{"compound": "TiCu2Al on CdTe(110)", "method": "ML-r²SCAN with HSE06 band edges", "remark": "this method failed a lab check", "Schottky barrier Φn [eV]": 0.0}
{"compound": "Nb2AlC/GaN(10-10) Schottky junction", "method": "ML-r²SCAN with HSE06 band edges", "remark": "this method failed a lab check", "Schottky barrier Φn [eV]": 0.8}
{"compound": "MgCu2/6H-SiC(0001) Schottky junction", "method": "ML-r²SCAN with HSE06 band edges", "remark": "this method failed a lab check", "Schottky barrier Φn [eV]": 1.3}
{"compound": "Yb on F-terminated diamond(110)", "method": "ML-r²SCAN with HSE06 band edges", "remark": "this method failed a lab check", "Schottky barrier Φn [eV]": 0.9}
{"compound": "RuAl/6H-SiC(000-1) Schottky junction", "method": "ML-r²SCAN with HSE06 band edges", "remark": "this method failed a lab check", "Schottky barrier Φn [eV]": 1.9}
{"compound": "NbRh/6H-SiC(000-1) Schottky junction", "method": "ML-r²SCAN with HSE06 band edges", "remark": "this method failed a lab check", "Schottky barrier Φn [eV]": 1.0}
{"compound": "PdAs2 on GaN(0001)", "method": "ML-r²SCAN with HSE06 band edges", "remark": "this method failed a lab check", "Schottky barrier Φn [eV]": 0.7}
{"compound": "YH2 on Si(111), with segregated Ca", "method": "ML-r²SCAN with HSE06 band edges", "remark": "this method failed a lab check", "Schottky barrier Φn [eV]": 0.3}
{"compound": "VNi3/InAs(110) Schottky junction", "method": "ML-r²SCAN with HSE06 band edges", "remark": "this method failed a lab check", "Schottky barrier Φn [eV]": -0.5}
{"compound": "VNi2 on AlN(0001)", "method": "ML-r²SCAN with HSE06 band edges", "remark": "this method failed a lab check", "Schottky barrier Φn [eV]": 2.9}
{"compound": "Zr2Si on ZnTe(110)", "method": "ML-r²SCAN with HSE06 band edges", "remark": "this method failed a lab check", "Schottky barrier Φn [eV]": 0.9}
{"compound": "Ti4P3 on ZnO(0001)", "method": "ML-r²SCAN with HSE06 band edges", "remark": "this method failed a lab check", "Schottky barrier Φn [eV]": -0.8}
{"compound": "CrP2/O-terminated diamond(001) Schottky junction", "method": "ML-r²SCAN with HSE06 band edges", "remark": "this method failed a lab check", "Schottky barrier Φn [eV]": 3.0}
{"compound": "FeSn/Si(001) Schottky junction", "method": "ML-r²SCAN with HSE06 band edges", "remark": "this method failed a lab check", "Schottky barrier Φn [eV]": 0.5}
{"compound": "Ru2B3/Ge(110) Schottky junction", "method": "ML-r²SCAN with HSE06 band edges", "remark": "this method failed a lab check", "Schottky barrier Φn [eV]": 0.5}
{"compound": "ZrSi/GaN(000-1) Schottky junction", "method": "ML-r²SCAN with HSE06 band edges", "remark": "this method failed a lab check", "Schottky barrier Φn [eV]": 0.4}
{"compound": "Sc3In/diamond(110) Schottky junction", "method": "ML-r²SCAN with HSE06 band edges", "remark": "this method failed a lab check", "Schottky barrier Φn [eV]": 4.3}
{"compound": "ZrW2/4H-SiC(0001) Schottky junction", "method": "ML-r²SCAN with HSE06 band edges", "remark": "this method failed a lab check", "Schottky barrier Φn [eV]": 1.1}
{"compound": "Nb3Os/Si(111) Schottky junction, with S segregated at the interface", "method": "ML-r²SCAN with HSE06 band edges", "remark": "this method failed a lab check", "Schottky barrier Φn [eV]": 0.4}
{"compound": "Na on AlN(0001)", "method": "ML-r²SCAN with HSE06 band edges", "remark": "this method failed a lab check", "Schottky barrier Φn [eV]": 1.7}
{"compound": "YPd3 on AlGaN2(000-1)", "method": "ML-r²SCAN with HSE06 band edges", "remark": "this method failed a lab check", "Schottky barrier Φn [eV]": 2.1}
{"compound": "HfGe/AlGaN2(000-1) Schottky junction", "method": "ML-r²SCAN with HSE06 band edges", "remark": "this method failed a lab check", "Schottky barrier Φn [eV]": 1.7}
{"compound": "ScB12/GaSb(001) Schottky junction", "method": "ML-r²SCAN with HSE06 band edges", "remark": "this method failed a lab check", "Schottky barrier Φn [eV]": 0.3}
{"compound": "CaAu5/β-Ga2O3(100) Schottky junction", "method": "ML-r²SCAN with HSE06 band edges", "remark": "this method failed a lab check", "Schottky barrier Φn [eV]": 0.3}
{"compound": "RhO2 on SiGe(001)", "method": "ML-r²SCAN with HSE06 band edges", "remark": "this method failed a lab check", "Schottky barrier Φn [eV]": 0.8}
{"compound": "Pd2B on AlP(001)", "method": "ML-r²SCAN with HSE06 band edges", "remark": "this method failed a lab check", "Schottky barrier Φn [eV]": 0.8}
{"compound": "PdBi2/Si(111) Schottky junction", "method": "ML-r²SCAN with HSE06 band edges", "remark": "this method failed a lab check", "Schottky barrier Φn [eV]": 0.6}
{"compound": "TiC/AlGaAs2(001) Schottky junction", "method": "ML-r²SCAN with HSE06 band edges", "remark": "this method failed a lab check", "Schottky barrier Φn [eV]": 0.7}
{"compound": "CrB/Cd2SeTe(001) Schottky junction", "method": "ML-r²SCAN with HSE06 band edges", "remark": "this method failed a lab check", "Schottky barrier Φn [eV]": 0.0}
{"compound": "YZn/Ga2AsP(001) Schottky junction", "method": "ML-r²SCAN with HSE06 band edges", "remark": "this method failed a lab check", "Schottky barrier Φn [eV]": 0.7}
{"compound": "ScNiSi/Si(111) Schottky junction", "method": "ML-r²SCAN with HSE06 band edges", "remark": "this method failed a lab check", "Schottky barrier Φn [eV]": 0.3}
{"compound": "VPd2 on CdZnTe2(110)", "method": "ML-r²SCAN with HSE06 band edges", "remark": "this method failed a lab check", "Schottky barrier Φn [eV]": 0.5}